Surrogate-model predictions

Calculations on the Si_Zn-Y_Zn pair in zinc-blende ZnS with ML-HSE06 yield a E_B (neutral) of 0.41 eV.
With ML-HSE06, we obtain for P on the C sublattice adjacent to a single H interstitial in diamond (C) (remark: shallow levels aren't counted) a thermodynamic charge transition level (+1/0) from the valence band of 2.22 eV.
With surrogate HSE06, we obtain for N on C's site next to Na on C's site in 3C-SiC (remark: shallow levels aren't counted) a ε(+3/+2) above the valence band maximum of 0.18 eV.
Calculations on the C_F-S_F complex in alpha-CaF2 with ML-HSE06 yield a charge-conserving binding energy for C_F(+5) + S_F(+1) → C_F–S_F(+6) of 0.65 eV.
With ML-HSE06, we obtain for a single Sr atom replacing Ga paired with W substituting for Ga at nearest-neighbour distance in wurtzite GaN (P63mc) a binding energy in the neutral charge state of 2.96 eV.
With ML-predicted HSE06, we obtain for the Se_Si substitutional defect in the first coordination shell of the Cu interstitial in silicon (remark: shallow levels aren't counted) a position of the +1/0 level above the VBM of 0.89 eV.
With estimated HSE06, we obtain for the Se_N-Zn_Si complex in orthorhombic Si2N2O a complex binding energy, Se_N(-1) + Zn_Si(-2) → Se_N–Zn_Si(-3) of -0.52 eV.
Calculations on a complex of substitutional Ca on the Zr sublattice and a Cu atom at an interstitial site in monoclinic ZrO2 with ML-predicted HSE06 (remark: shallow levels aren't counted) yield a 0/-1 level, VBM-referenced of 2.88 eV.
With ML-estimated HSE06, we obtain for the Cl_S-Fe_Mo complex in bulk 2H-MoS2 a binding energy (positive if they attract) (Cl_S(+1) + Fe_Mo(0) → Cl_S–Fe_Mo(+1)) of 0.11 eV.
Calculations on a Ti_In substitution beside a B atom occupying a Ga site in InGaZnO4 (P2/m) (an ordered alloy) with ML-predicted HSE06 yield a reaction energy gain for B_Ga(+1) + Ti_In(+1) → B_Ga–Ti_In(+2) of -0.2 eV.
Calculations on B-site K with an adjacent B vacancy in the -5 charge state in cubic BN with ML-predicted r2SCAN yield a migration barrier of 3.47 eV.
With ML-predicted HSE06, we obtain for a nearest-neighbor pair of Ti at a La site and Sc substituting for La in hexagonal La2O3 (remark: shallow levels aren't counted) a CBM-referenced depth of ε(+1/0) of 1.37 eV.